Sr3AlP3 (Cmce) was studied in ML-r2SCAN with spin–orbit coupling, where its CB spin splitting equals 0.0 meV.

Cs2MgSnSe4 (I-42m) was studied in ML-r2SCAN with spin–orbit coupling, where its CB spin splitting equals 0.0 meV.

Al2Sn2Se5 (Pna21, #33) was studied in ML-r2SCAN with spin–orbit coupling, where its CB spin splitting equals 25.6 meV.

Within ML-r2SCAN with spin–orbit coupling, Ac3BiO4I4 (P-1, #2) is found to have a CB spin splitting of 0.0 meV.

NaNb3Te2O13 (C2) was studied in ML-r2SCAN with spin–orbit coupling, where its CB spin splitting equals 2.9 meV.

Sc2O2(SO4) (P-3c1, #165) was studied in ML-r2SCAN with spin–orbit coupling, where its CB spin splitting equals 0.0 meV.

Within ML-r2SCAN with spin–orbit coupling, Rb3Sb (P63/mmc, #194) is found to have a CB spin splitting of 0.0 meV.

C14H10Br2N2O (P-1) was studied in ML-r2SCAN with spin–orbit coupling, where its CB spin splitting equals 0.0 meV.

Within ML-r2SCAN with spin–orbit coupling, C6H15AgF6As3Nb (P-1, #2) is found to have a CB spin splitting of 0.0 meV.

SrCa3H8 (P-1) was studied in ML-r2SCAN with spin–orbit coupling, where its CB spin splitting equals 0.0 meV.

Within ML-r2SCAN with spin–orbit coupling, NaInBr4 (P-42c) is found to have a CB spin splitting of 0.0 meV.

Within ML-r2SCAN with spin–orbit coupling, Ba2CaSrTe4 (P2/m) is found to have a CB spin splitting of 0.0 meV.